Estimates, from a fitted model

# ML-estimated band gap [eV]; ML-estimated average volume per atom [Å^3]; ML-estimated coefficient of thermal expansion [10⁻⁶/K]
MnSb2S2Se2: 0.85 25 14
CaSc1.6La0.4O4: 5.58 12.7 11
GeLi4O3: 4.31 10.7 18
Mn(BiO3)2: 1.26 12.6 8
I2SeCl6: 2.21 31 37
Yb0.04CoBi0.96O3: 1.71 12.9 9
F5H4Li: 11.55 8.9 35
CaNb0.4Ta0.6PO2: 1.09 14.9 11